Surrogate-model predictions

At the ML-r2SCAN+rVV10 level, tetragonal WSi2(101) covered by orthorhombic CaTi2O4(010) shows an interface separation energy of 2.12 J/m².
According to ML-r2SCAN+rVV10, tetragonal Ti5Te4(110) covered by body-centered cubic V(100) has an interface separation energy of 2.24 J/m².
At the ML-r2SCAN+rVV10 level, Fm-3m HfN(100) on Fm-3m Ca(100) shows an interface separation energy of 0.97 J/m².
According to ML-r2SCAN+rVV10, cubic Ba2MgWO6(111) covered by cubic YPd3(111) (remark: this method failed a lab check: work of separation) has an interface separation energy of 2.25 J/m².
According to ML-r2SCAN+rVV10, tetragonal Cs2HgO2(001) covered by tetragonal Sr4As2O(001) has an interface separation energy of 0.5 J/m².
At the ML-r2SCAN+rVV10 level, tetragonal Ni2B(101) covered by cubic PdCu3(100) shows an interface separation energy of 3.7 J/m².
At the ML-r2SCAN+rVV10 level, Pna21 BiInO3(010) on Fddd SrN6(011) shows an interface separation energy of 1.03 J/m².
According to ML-r2SCAN+rVV10, hexagonal Li3P(10-10) covered by cubic GaSb(111)B has an interface separation energy of 0.85 J/m².